# Estimates from a network trained on simulations for materials that may not exist

When tetragonal LaZn10Ag3Pd14Pt (P4/mmm) is calculated with ML-r²SCAN, the bulk modulus is 146 GPa.
We ran ML-r²SCAN on the (0001) surface of La5InC4 (P63/mmc) and found that its surface energy is 0.61 J/m².
We ran ML-r2SCAN, without spin-orbit coupling, averaged at 300 K on orthorhombic ZnIn2P2Br2 (Pmn21) and found that its mean hole mass is 0.63 mₑ.
We ran ML-r²SCAN on a Cu2As/AlGaN2(000-1) Schottky contact and found that its interface energy is 1.65 J/m².
When diffusion of interstitial Co in cubic Co7Ag (Fm-3m) (path: the easiest) is calculated with ML-r2SCAN on a learned potential's paths, the migration barrier is 0.30 eV.
When the (113) surface of Sr2CuFeO3S (P4/nmm) (from the bulk band edges) is calculated with ML-HSE06, the ionization potential is 4.27 eV.
We ran ML-r2SCAN+rVV10 on monoclinic antimony trioxide (Sb2O3) (P21/c) and found that its hole mass is 1.71 m_e.
We ran ML-r2SCAN+rVV10 on a (001) slab of triclinic C12H12Br3N2Sb (P-1) (from the bulk band edges) and found that its ionization potential is 5.64 eV.
We ran ML-r²SCAN on the a-SiO2/a-HfO2 heterostructure with a ternary oxide interlayer of 50 cation% Li and 50 cation% U (remark: a learned potential made the glass; this method failed a lab check; the HfO2 is largely crystalline) and found that its threshold shift is -0.594 V.
We ran ML-HSE06 on a learned potential's paths on O migration by the vacancy mechanism in Ca3WO6 (P21/c) (charge: -2, path: the easiest) and found that its migration barrier is 0.91 eV.
When orthorhombic CuRhTaTe2 (Pnma) is calculated with ML-r2SCAN+rVV10, the bulk modulus is 50.7 GPa.
When the (101) surface of La9Gd3Ag4O21 (P-1) is calculated with ML-RPBE, the adsorption energy of CO by RPBE is -0.79 eV.
We ran ML-r²SCAN on orthorhombic RbKNiN2 (Cmcm) and found that its hole mass is 2.11 m_e.
When Ca_W in tetragonal calcium tungstate (CaWO4) (I41/a) is calculated with ML-HSE06 (remark: further charges may be stable), the transition level above valence band (+1/0) is 1.86 eV.
When Bi2Al4O9(010)/Rb2HgO2(101) is calculated with ML-r2SCAN+rVV10 with HSE06 band edges, the valence offset (film less substrate) is -1.00 eV.
When orthorhombic Pr4Lu2Ti2SnO15 (Pnma) is calculated with ML-r²SCAN, the electronic permittivity is 4.62.
We ran ML-RPBE on a (102) slab of orthorhombic ordered ZrGe1.5Si0.5 (Amm2) and found that its adsorption energy of H by RPBE is -0.12 eV.
When a (104) slab of tetragonal TaCr (P4/nmm) is calculated with ML-r²SCAN, the work function is 4.63 eV.
When cubic magnesium selenide (MgSe) (F-43m) (temperature: 300) is calculated with ML-r2SCAN+rVV10, the mean lattice thermal conductivity with one isotope of each element at 300 K by the Boltzmann equation in r2SCAN is 30.1 W/(m K).
When Sc3Co4Al12 (Cm) is calculated with ML-r²SCAN, the plasma frequency is 2.32 eV.
When monoclinic ordered AlTe1.5S1.5 (P21/c) (at a temperature of 300 K) is calculated with ML-r2SCAN+rVV10, the isotopically pure lattice thermal conductivity is 1.63 W/(m K).
When a (10-10) slab of hexagonal LaNi (P63/mmc) is calculated with ML-r²SCAN, the work function is 2.29 eV.
When the (310) surface of Ti2CoB2 (P4/mbm) is calculated with ML-r²SCAN, the work function is 4.18 eV.
When the In0.875Ga0.125As/CdSe heterojunction, coherently strained to (001)-oriented InP is calculated with ML-HSE06 with spin–orbit coupling (remark: this method failed a lab check), the electron barrier from the first layer into the second is 0.14 eV.
When triclinic K3InN4O5 (P1) is calculated with ML-HSE06, the electronic permittivity is 2.47.
When ThTe3 (P21/m) is calculated with ML-HSE06, the estimated band gap is 1.08 eV.
When P-3m1 Ta2C(0001) on F-43m AlP(110) is calculated with ML-r2SCAN+rVV10 (remark: this method failed a lab check), the work of separation is 3.15 J/m².
We ran ML-r2SCAN+rVV10 with HSE06 band edges on the Ni(111)/4H-structured SiC(11−20) interface and found that its electron barrier is 1.60 eV.
When a (10-14) slab of rhombohedral yttrium oxyfluoride (YOF) (R-3m) (from the bulk band edges) is calculated with ML-HSE06, the ionization potential is 7.59 eV.
When rhombohedral Ge2RuO6 (R-3c) is calculated with ML-r²SCAN, the bulk modulus is 260 GPa.
We ran ML-r²SCAN on a (110) slab of cubic AgMg3O4 (Pm-3m) and found that its work function is 4.61 eV.
When the KTaO3/Sr0.5Pb0.5Zr0.75Sn0.25O3 heterojunction, coherently strained to (001)-oriented Ba0.5Pb0.5Zr0.5Ge0.5O3 is calculated with an ML model of a dielectric-dependent hybrid with spin–orbit coupling (remark: this method failed a lab check), the electron barrier from the first layer into the second is 1.46 eV.